Within ML-r2SCAN+rVV10, amorphous Al42Mg22La23Hf13 oxide (remark: a learned potential made the glass) is found to have a mass density (ρ) of 5.0 g/cm^3.
Within ML-r2SCAN+rVV10, a-SnGaSiOx (Sn:Ga:Si = 49:44:7) (remark: a learned potential made the glass) is found to have a mass density (ρ) of 5.8 g/cm^3.
a-ZrHfAlOx (Zr:Hf:Al = 62:28:10) was studied in ML-r2SCAN+rVV10 (remark: a learned potential made the glass), where its mass density (ρ) equals 6.5 g/cm^3.
amorphous hafnium silicon germanium oxide (Si/(Hf+Si+Ge) = 0.25, Ge/(Hf+Si+Ge) = 0.19) was studied in ML-r2SCAN+rVV10 (remark: a learned potential made the glass), where its mass density (ρ) equals 6.5 g/cm^3.
Within ML-r2SCAN+rVV10, a-ZrScHfTaOx (Zr:Sc:Hf:Ta = 49:19:16:16) (remark: a learned potential made the glass) is found to have a mass density (ρ) of 6.4 g/cm^3.
Within ML-r2SCAN+rVV10, a-Sb–P–Se (7 at.% Sb, 15 at.% P and 78 at.% Se) (remark: a learned potential made the glass) is found to have a mass density (ρ) of 4.2 g/cm^3.
Within ML-r2SCAN, amorphous Fe–Ge–P alloy (61 at.% Fe, 18 at.% Ge and 21 at.% P) (remark: a learned potential made the glass) is found to have a mass density (ρ) of 7.1 g/cm^3.
a-Al–Te–Se (32 at.% Al, 13 at.% Te and 55 at.% Se) was studied in ML-r2SCAN+rVV10 (remark: a learned potential made the glass), where its mass density (ρ) equals 4.2 g/cm^3.
Within ML-r2SCAN+rVV10, amorphous B62Al21Ge17 oxide (remark: a learned potential made the glass) is found to have a mass density (ρ) of 2.4 g/cm^3.
a-SiLaOx (Si:La = 68:32) was studied in ML-r2SCAN+rVV10 (remark: a learned potential made the glass), where its mass density (ρ) equals 3.8 g/cm^3.
amorphous Hf72Ti15Mo13 oxide was studied in ML-r2SCAN+rVV10 (remark: a learned potential made the glass), where its mass density (ρ) equals 8.1 g/cm^3.
a-Ga–Sn–Sb–Te (59 at.% Ga, 8 at.% Sn, 8 at.% Sb and 25 at.% Te) was studied in ML-r2SCAN+rVV10 (remark: a learned potential made the glass), where its mass density (ρ) equals 5.6 g/cm^3.